Read every value below as a machine-learned estimate of what the stated method would give, not as a calculation or measurement. Some random noise has been added.

Result for a defect pair in SiGe (F-43m) with the C_Si substitutional defect next to a single Re atom replacing Ge, ML-estimated HSE06 level, defect-pair binding energy (all species neutral, positive for attraction): 0.81 eV.
When a complex of one vacancy and four Se on adjoining lattice sites in germanium is treated with ML-estimated HSE06, the total binding energy (fully separated minus clustered, neutral charge states throughout) is 8.2 eV.
We consider a cluster of four Zn substituted next to a vacancy in germanium after capturing one N atom in an interstitial position, for which the ML-estimated HSE06 trapping energy (energy released when the neutral cluster binds one more neutral interstitial) is 3.40 eV.
As for a complex of a single Mn interstitial and Cu at an interstitial site at nearest-neighbour separation in germanium, the association energy (energy released on pairing, with all species neutral) with ML-estimated HSE06 comes out at 0.70 eV.
Result for the V_Si defect and a single Li atom replacing Si in adjacent positions in the SiGe lattice, ML-estimated HSE06 level, neutral complex binding energy: 1.30 eV.
For the 1NN complex of Mn at a site normally held by Ge with the Co_Ge substitutional defect in germanium, ML-estimated HSE06 gives the association energy (energy released on pairing, with all species neutral) as 1.1 eV.
Note on the O_i defect and a single In atom replacing Si in adjacent positions in the SiGe (F-43m) lattice: binding energy (neutral pair relative to its separate neutral parts, positive if bound) with ML-estimated HSE06 is 0.7 eV.
For the sequential binding energy (energy with which the preformed neutral cluster holds one further neutral interstitial) of the C interstitial bound to a dopant-vacancy complex of composition Zn2V in Si (Fd-3m), ML-estimated HSE06 yields 4.7 eV.
ML-estimated HSE06 puts the pair binding strength (energy by which the neutral pair lies below its separate neutral constituents) for a defect pair in Ge with one Au atom in an interstitial position next to an extra Mo atom between lattice sites at 1.3 eV.
We report the ML-estimated HSE06 neutral binding energy (referenced to the two isolated neutral defects, positive if pairing is favoured) for Cl substituting for Si paired with one W atom in an interstitial position at nearest-neighbour distance in Si (Fd-3m) as 2.1 eV.
Our ML-estimated HSE06 estimate of the total complex binding energy (summed formation energies of the neutral constituents minus that of the neutral cluster) for a vacancy decorated with three Be and one Zn on adjacent substitutional sites in germanium is 3.08 eV.
For SiGe, ordered as zinc blende (the real alloy is random) with a single Pt atom replacing Ge sitting right next to the H interstitial, we find the ML-estimated HSE06 pairing energy (isolated neutral defects minus neutral pair, positive if bound) to be about 1.81 eV.
Our ML-estimated HSE06 estimate of the interstitial-to-cluster binding energy for Sc at an interstitial site trapped by the dopant-decorated vacancy As3V in Si (Fd-3m) (remark: all defects neutral) is about 2.9 eV.
For the O-on-Si substitution as a nearest neighbour of the Mg-on-Si substitution in Si (Fd-3m), the pair stabilization energy (energy saved by combining two neutral defects into a neutral complex) at the ML-estimated HSE06 level of theory is 2.9 eV.
For a vacancy whose nearest neighbours include three N and one Al in germanium (remark: all defects neutral), we find the ML-estimated HSE06 total cluster binding energy to be 5.42 eV.
Question: For the Li interstitial attached to a dopant-vacancy complex of composition Ge3V in Si (remark: all defects neutral), what is the interstitial-to-cluster binding energy in ML-estimated HSE06? Answer: 1.7 eV.
With ML-estimated HSE06, the total binding energy (neutral cluster relative to all its separate neutral parts, positive if bound) for a cluster of one P and three Al substituted next to a vacancy in Ge is 2.8 eV.
